Estimated by a model fitted to DFT

Formula & Space group & Case & Theory & Result \\
\hline
diamond (carbon) & - & complex of a Li interstitial defect and a substitutional Te impurity & ML-estimated HSE06 & binding energy (positive if they attract) (between neutral defects) 2.65 eV \\
hafnium dioxide (HfO2) & #29 & complex of a Cu interstitial defect and Hf-site K & surrogate HSE06 & binding energy (positive if they attract) (K_Hf(-3) + Cu_i(+2) → K_Hf–Cu_i(-1)) 1.55 eV \\
wurtzite gallium(III) nitride & - & complex of a Be interstitial defect and Ga-site Si & estimated HSE06 & binding energy (positive if they attract) (Fermi level at the valence band's top) -0.97 eV \\
zincblende gallium(III) phosphide & #216 & complex of a H interstitial defect and a Ga self-interstitial & ML-predicted HSE06 & binding energy (positive if they attract) (Ga_i(+1) + H_i(+1) → Ga_i–H_i(+2)) 0.87 eV \\
4H-SiC & P63mc & Pd on C's site next to Ti on Si's site & ML-predicted HSE06 & binding energy (positive if they attract) (Pd_C(+2) + Ti_Si(0) → Pd_C–Ti_Si(+2)) 0.91 eV \\
zinc-blende GaAs & F-43m & interstitial Be next to interstitial Li & ML-predicted HSE06 & binding energy (positive if they attract) (Be_i(+2) + Li_i(+1) → Be_i–Li_i(+3)) -0.57 eV \\
HfSiO4 & I41/amd & La on Hf's site next to Mn on Hf's site & ML-predicted HSE06 & binding energy (positive if they attract) (La_Hf(0) + Mn_Hf(+2) → La_Hf–Mn_Hf(+2)) 0.37 eV \\
2H-tungsten disulphide & #194 & complex of W-site In and S-site Cl & ML-HSE06 & binding energy (positive if they attract) (Cl_S(+1) + In_W(-1) → Cl_S–In_W(0)) 0.98 eV \\